Machine-learning estimates, not calculations

With estimated r2SCAN+rVV10, we obtain for P-1 Nb2Se9(001) on I-4 ZnAl2Te4(100) a work of separation of 0.22 J/m². With estimated r2SCAN+rVV10, we obtain for tetragonal TiH₂(112) on a cubic SrTe(100) substrate (remark: this method failed a lab check: work of separation) a work of separation of 0.91 J/m². Calculations on P-3m1 Ac2O3(01-11) on Fm-3m HfO2(111) with estimated r2SCAN+rVV10 yield a work of separation of 1.38 J/m². With estimated r2SCAN+rVV10, we obtain for rhombohedral SrZrN₂(101̄4) on a trigonal CdAs₂O₆(101̄0) substrate a work of separation of 1.68 J/m². Calculations on hexagonal BaAg₅(0001) on a hexagonal K₃P(101̄0) substrate with estimated r2SCAN+rVV10 (remark: this method failed a lab check: work of separation) yield a work of separation of 0.79 J/m². With estimated r2SCAN+rVV10, we obtain for orthorhombic Nb₂B₃(010) on a hexagonal NiAs(101̄1) substrate a work of separation of 4.14 J/m². Calculations on monoclinic TaSb₂(201̄) on a cubic SrO(100) substrate with estimated r2SCAN+rVV10 (remark: this method failed a lab check: work of separation) yield a work of separation of 0.59 J/m². Calculations on hexagonal Ho(0001) on a cubic LaMg₂(100) substrate with estimated r2SCAN+rVV10 yield a work of separation of 2.08 J/m². Calculations on orthorhombic V₂C(110) on a cubic Fe(110) substrate with estimated r2SCAN+rVV10 yield a work of separation of 4.73 J/m². With estimated r2SCAN+rVV10, we obtain for cubic HfRu(110) on a cubic CdTe(111)A substrate (remark: this method failed a lab check: work of separation) a work of separation of 1.65 J/m². Calculations on hexagonal LiO(0001) on a trigonal TiS₂(0001) substrate with estimated r2SCAN+rVV10 yield a work of separation of 0.76 J/m². Calculations on B2 TbZn(100) on a cubic Laves phase HfMo₂(110) substrate with estimated r2SCAN+rVV10 yield a work of separation of 3.74 J/m². With estimated r2SCAN+rVV10, we obtain for α-Tl(101̄0) on a face-centered cubic Rh(100) substrate a work of separation of 2.87 J/m². With estimated r2SCAN+rVV10, we obtain for orthorhombic VB(111) on a hexagonal BeO(101̄0) substrate (remark: this method failed a lab check: work of separation) a work of separation of 0.95 J/m². Calculations on TiAl(101) on SrF2(111) (fluorite structure) with estimated r2SCAN+rVV10 (remark: this method failed a lab check: a work of adhesion's change between two substrates) yield a work of separation of 0.49 J/m². With estimated r2SCAN+rVV10, we obtain for CrB-type TaB(010) on a cubic HfB₁₂(100) substrate a work of separation of 5.06 J/m².